ML estimates for possibly hypothetical materials (not simulated directly):

formula  space group  case  theory  remark  result
Ba2ZnN2  I4/mmm  Li on Zn's site, in the growth that favours it most  ML-r²SCAN with HSE06 band edges  further charges may be stable  formation energy with Fermi level in mid gap 1.24 eV
tetragonal RhPt₂Ge  P4/mmm  -  ML-r2SCAN  -  phonon-limited resistivity at 300 K 36.3 μΩ cm
NaFeSi  P-3m1  (0001) surface  ML-RPBE  -  adsorption energy of N by RPBE 0.48 eV
InF₃(0001)/K₂Pt(111)  -  -  ML-r²SCAN+rVV10 with HSE06 band edges  -  valence offset (film less substrate) -5.85 eV
triclinic Sn₂CrLa₆S₁₄ (112) surface  P1  -  ML-r2SCAN  -  surface energy 0.59 J/m²
monoclinic C₈H₁₈Cl₄O₃  C2/c  -  ML-r²SCAN+rVV10  -  electron effective mass 4.2 electron masses
largely disordered Sr in contact with a-Al₂O₃  -  -  ML-r2SCAN  a learned potential made the glass; this method failed a lab check  effective work function 3.17 eV
single-layer α-In₂Se₃ (tetrahedral In down) contacted by Ir(100)  -  -  ML-r²SCAN+rVV10  -  unrelaxed work of separation 2.89 J/m²
glassy Ga₀.₅₁La₀.₄₅Ti₀.₀₄O₁.₅₂  -  -  ML-HSE06  a learned potential made the glass  predicted gap with tail states 4.74 eV
β-(Al₀.₇₅Ga₀.₂₅)₂O₃/β-AlIn₀.₅Ga₀.₅O₃ heterojunction grown on β-Ga₂O₃(010)  -  -  an ML model of a dielectric-dependent hybrid+SOC  this method failed a lab check  electron barrier from the first layer into the second -1.44 eV
orthorhombic scandium orthoniobate (100) surface  Cmmm  -  ML-r2SCAN  -  ionization energy 7.43 eV
monoclinic OsTe₁₆S₇O₅₆  Pm  -  ML-HSE06  -  formation energy -0.99 eV per atom
orthorhombic Cu₂MgGe (101) surface  Pnma  -  ML-r2SCAN  -  surface energy 0.96 J/m²
orthorhombic zinc dichloride  Ibam  -  ML-HSE06+D3  -  predicted band gap 5.89 eV
Au  Fm-3m  dilute Ti solute  ML-r2SCAN  -  heat of solution from its element -1.16 eV
glassy Te₀.₅₂Zn₀.₂₉Sr₀.₁₉O₁.₅₂  -  -  ML-r²SCAN+rVV10  a learned potential made the glass  Young's modulus 46.6 GPa